Estimated by a model fitted to DFT

We ran ML-DFT-HSE06 on Ca(i) migration in rutile germanium oxide (q=+2) and found that its migration barrier is 0.43 eV.
We ran ML-predicted DFT-r2SCAN on O migration by the vacancy mechanism in C [Fd-3m] (diamond-cubic, on C's site, paired with a vacancy of C, charge -2) and found that its migration barrier is 5.86 eV.
When diffusion of Zn-site Ag via Zn vacancies in zinc-blende ZnSe (q=-1) is calculated with ML-DFT-r2SCAN, the migration barrier is 1.51 eV.
We ran ML-DFT-r2SCAN on Ge migration by the interstitial mechanism in ZrO2 [P21/c] (monoclinic, charge +2) and found that its migration barrier is 2.94 eV.
We ran ML-predicted DFT-r2SCAN on Ti migration by the vacancy mechanism in Al [Fm-3m] (fcc, on Al's site, paired with a vacancy of Al) and found that its migration barrier is 1.41 eV.
When P(i) migration in rhombohedral yttrium oxide fluoride (q=+1) is calculated with ML-predicted DFT-r2SCAN, the migration barrier is 1.19 eV.
We ran estimated DFT-r2SCAN on diffusion of N-site S via N vacancies in orthorhombic disilicon dinitride oxide (q=+4) and found that its migration barrier is 3.45 eV.
We ran ML-predicted DFT-r2SCAN on Sb migration by the interstitial mechanism in LiTaO3 [R3c] (rhombohedral, charge +5) and found that its migration barrier is 3.5 eV.
We ran ML-estimated DFT-HSE06 on Hf(i) migration in orthorhombic yttrium(III) fluoride (q=+2) and found that its migration barrier is 1.73 eV.
We ran ML-DFT-HSE06 on W(i) migration in β-gallia (q=+2) and found that its migration barrier is 1.2 eV.
When Bi(i) migration in zinc-blende gallium monoarsenide (q=+3) is calculated with ML-DFT-r2SCAN, the migration barrier is 1.53 eV.
When Mo(i) migration in zinc-blende cadmium(II) telluride (q=+2) is calculated with ML-predicted DFT-r2SCAN, the migration barrier is 0.89 eV.